The numbers that follow are not calculations or measurements: all are machine-learned estimates of what the specified method would give. Some random noise has been added.

The neutral-pair binding energy (positive when the pair is more stable than its separate neutral parts) for the nearest-neighbour configuration of P substituting for O and the Pt_i defect in quartz-type GeO2, according to surrogate HSE06, is 4.7 eV.
For the work of separation after relaxation for the Sb(0001)/calcium hexaboride-type YB6(111) interface after the addition of Mg impurities at 7.8e14 cm⁻² (remark: this method has passed no lab check, and failed one on pairs that react), the surrogate r2SCAN+rVV10 value is 0.8 J/m2.
The value we adopt for the surrogate r2SCAN+rVV10 relaxed work of separation of the Pt(111)/La2O3(0001) (A-type sesquioxide structure) boundary decorated with B at 2/3 monolayer coverage (remark: this method failed a lab check: a work of adhesion's change between two substrates) is 2.5 J/m².
If you need the segregation energy (negative when the best interface site is more stable than a site inside the semiconductor) for a single Ag interstitial at the interface of Li (bcc) on Ge(111) (remark: an idealized interface), surrogate r2SCAN gives -2.28 eV.
Within the surrogate HSE06 approximation, the binding energy (cost of moving the two defects far apart, all species neutral) for Co occupying one Ga site and a single Y atom replacing Ga side by side in InGaAs2 takes the value 0.5 eV.
Method: surrogate HSE06; property: neutral complex binding energy; structure: Re on the Cu sublattice immediately neighbouring the Bi-on-O substitution in Cu2O; value: 1.20 eV.
In the surrogate r2SCAN description of W(110) on PtSi(111) (MnP structure) with 9.0 H atoms per square nanometre between them (remark: not checked against measurements), the work of separation after relaxation is 1.90 J/m2.
We report the surrogate r2SCAN dopant segregation energy (best interface site relative to the semiconductor interior, negative if the interface is preferred) for interstitial Co located at the SiGe(001)/Yb boundary (remark: an idealized interface) as -1.5 eV.
The surrogate r2SCAN+rVV10 data give the impurity-modified work of separation for fluorite-type ThO2(111) covered first with S at 12.7 atoms per nm² and then with NiAl(110) (remark: this method failed a lab check: a work of adhesion's change between two substrates) as about 0.28 J/m².
For Ge occupying one Ti site and the Au interstitial in adjacent positions in the tetragonal SrTiO3 lattice, the surrogate HSE06 pair binding energy (neutral charge states, negative if unbound) is 0.20 eV.
For the interstitial trapping energy (energy before capture minus energy after, neutral charge states throughout) of the defect in germanium made by adding the C interstitial to the vacancy-dopant cluster SeV, surrogate HSE06 yields about 3.24 eV.
The table lists the surrogate HSE06 binding energy (drop in energy from two distant neutral defects to one neutral pair) for the Cr interstitial with In at a site normally held by Ge as its nearest neighbour in SiGe, ordered as zinc blende (the real alloy is random) as 1.06 eV.
Density functional theory with surrogate r2SCAN+rVV10 puts the impurity-modified work of separation for Sn(100) bonded to VN(001) (rock salt structure) with Cr impurities at 1.2e15 cm⁻² in between (remark: this method has passed no lab check, and failed one on pairs that react) at about 3.8 J/m2.
According to surrogate r2SCAN, the relaxed work of separation (cost per unit area of detaching the film, with the impurity on the more favourable face) for the In(101)/rock salt-type ZrC(110) interface with S at 13.9 atoms per nm² (remark: not checked against measurements) equals 1.1 J/m2.
In the surrogate HSE06 description of the C_O substitutional defect and the Ni interstitial on neighbouring sites in rutile TiO2 (remark: all defects neutral), the defect-pair binding energy is 2.96 eV.
The predicted binding energy (neutral pair relative to its separate neutral parts, positive if bound) for the C_As substitutional defect directly beside substitutional H on the As site in AlAs, using surrogate HSE06, is 1.5 eV.
For the work of separation (relaxed, with the impurity staying on whichever surface gives the lower energy) for Cu(111) on Nb-ended NbB2(0001) (aluminium diboride structure) with Cr at 9.3 atoms per nm² trapped beneath the film (remark: not checked against measurements), the surrogate r2SCAN value is 2.72 J/m².
